# Learned estimates of DFT results for real and hypothetical materials (not simulated directly)

F$_2$GeO (Pca2$_1$, No. 29); ML-r²SCAN+rVV10; estimated band gap 4.86 eV
FrO$_8$S$_2$V (P-3, No. 147); ML-r²SCAN+U; hole mass 8.7 m_e
AlRh–ZrO$_2$ interface; ML-r²SCAN (remark: a learned potential made the glass); unrelaxed work of separation 2.08 J/m²
YGa on Ge(111); ML-r²SCAN with HSE06 band edges (remark: this method failed a lab check); electron barrier 0.46 eV
CoLa$_2$O$_4$ (I-4, No. 82); ML-HSE; estimated band gap 3.51 eV
In6TeSe12 (R-3); ML-r²SCAN; static permittivity 25.8
strontium orthogermanate (I4/mmm, No. 139); ML-r²SCAN; bulk modulus 138 GPa
AgF$_5$LiPd (P2$_1$, No. 4), calculated at 300 K; ML-r²SCAN; isotopically pure lattice thermal conductivity 1.31 W/(m K)
junction between In$_{0.5}$Ga$_{0.5}$As$_{0.5625}$Sb$_{0.4375}$ and AlGaSb (Al fraction 0.625), coherently strained to (001)-oriented GaSb; ML-HSE06 + SOC (remark: this method failed a lab check); electron barrier from the first layer into the second 1.03 eV
a-(P$_2$O$_5$)$_{0.75}$(Ta$_2$O$_5$)$_{0.25}$; ML-r²SCAN+rVV10 (remark: a learned potential made the glass); formation energy -2.42 eV/atom
Ag2Bi2Te3S (C2), at 300 K; ML-r²SCAN+rVV10; isotopically pure lattice thermal conductivity 0.44 W/(m K)
Li$_2$TeO$_3$ bilayer; ML-r²SCAN+rVV10 (remark: this method failed a lab check); work of separation 0.274 J/m²
a-Ge$_{15}$Sb$_{12}$S$_{73}$ (at.%); an ML model of a learned potential; density 2.83 g/cm³
Zr4Pd3C6 (P63/mmc), (10-10) surface; ML-r²SCAN; surface energy 1.97 J/m2
ML ZrSe$_3$/Ag (111); ML-r²SCAN+rVV10; unrelaxed work of separation 1.15 J/m²
Al$_2$CsPS$_2$ (Pnnm, No. 58), (101) facet; ML-r²SCAN; ionization energy 4.41 eV